Rough figures, taken from calculations and perturbed at random.

The approximate HSE06 with spin–orbit coupling result for the hole barrier from the first layer into the second of the junction between AlxGa1−xSb (x = 0.9375) and InxAl1−xSb (x = 0.625), pseudomorphic on In0.25Al0.75Sb(001) is -0.3 eV.
We report the approximate r²SCAN (Ansatz, unrelaxed, spin orbit: False) shift of the electron barrier for B for Si in plane 1 (site 2, with 1 Hf and 3 Si as neighbours) at a contact of amorphous Hf0.50Si0.50 on Si, sample 4 as about 0.0 eV.
In the case of a boron–oxygen defect pair (B_Si–O_N) in sinoite (Si2N2O), the lowest energy found relative to the nearest pair (charge 0, 3.9 Å apart) from approximate r2SCAN is 1.2 eV.
Modelling a hafnium–titanium defect pair (Hf_Al–Ti_Al) in 2H-AlN with approximate HSE06, one finds that the transition level below conduction band (+2/+1) is about 2.77 eV.
For reference, the approximate r2SCAN transition level above valence band (+1/-1) for a sulfur–antimony defect pair (S_Ge–Sb_Ge) in Ge-I (remark: at or just beyond a band edge in HSE06) is about 0.47 eV.
The entry for Sb-doped Pt at 900 K records the approximate r2SCAN free energy of segregation to grain boundaries as -0.3 eV.
